Approximate values from a learned model for possibly hypothetical materials (not first-principles results)

Calculations on Zr₁₆Ti₈In₁₆Cu₁₆BiO₇ (C2) with ML-r²SCAN yield a colour parameter L* of 77.1.

Calculations on Y₂RhAuAl₄ (Amm2) with ML-r²SCAN yield a colour parameter L* of 78.2.

Calculations on Sr₅Al₅Ga₂ (C2/m) with ML-r²SCAN yield a colour parameter L* of 77.3.

With ML-r²SCAN, we obtain for Rh₃Zn₂Si (Cmmm) a colour parameter L* of 75.7.

With ML-r²SCAN, we obtain for Mn₃Co₅N₂ (Cm) a colour parameter L* of 77.8.

Calculations on Ca₂CuBe₄Ge₂ (I4/mmm) with ML-r²SCAN yield a colour parameter L* of 71.4.

With ML-r²SCAN, we obtain for Zr3NbPd8Au8 (C2/m) a colour parameter L* of 78.6.

Calculations on BiNi₅ (P6/mmm) with ML-r²SCAN yield a colour parameter L* of 83.3.